At the ML-DFT-r2SCAN level, Al3Zn3Zr2 in P-4 shows a real part of the dielectric constant at a wavelength of 633 nm of 5.6.
According to ML-r2SCAN+rVV10, BiMn2Ga in P4/mmm has a real part of the dielectric constant at a wavelength of 633 nm of -2.2.
At the ML-DFT-r2SCAN level, GaPt3Ca2Ge4 in P-4m2 shows a real part of the dielectric constant at a wavelength of 633 nm of -5.0.
According to ML-DFT-r2SCAN, NdHf3V3B10 in Cmcm has a real part of the dielectric constant at a wavelength of 633 nm of 4.2.
At the ML-DFT-r2SCAN level, Ga2Ni5Sc in Immm shows a real part of the dielectric constant at a wavelength of 633 nm of -10.0.
At the ML-DFT-r2SCAN level, BiAlW4 in Cmmm shows a real part of the dielectric constant at a wavelength of 633 nm of 10.6.
According to ML-r2SCAN+rVV10, CuAc2Bi2 in P4/mbm has a real part of the dielectric constant at a wavelength of 633 nm of 9.6.
According to ML-DFT-r2SCAN, Sr2IrIn6 in P-3m1 has a real part of the dielectric constant at a wavelength of 633 nm of -10.4.
According to ML-DFT-r2SCAN, IrLuLi2O6 in Fm-3m has a real part of the dielectric constant at a wavelength of 633 nm of 4.7.
According to ML-r2SCAN+rVV10, Bi4La5Cl in I4/m has a real part of the dielectric constant at a wavelength of 633 nm of 10.0.
At the ML-DFT-r2SCAN level, Sn3InNi4Mg2 in P-4m2 shows a real part of the dielectric constant at a wavelength of 633 nm of -5.5.
At the ML-DFT-r2SCAN level, Ga3Pt4AgCa2 in P-4m2 shows a real part of the dielectric constant at a wavelength of 633 nm of -8.8.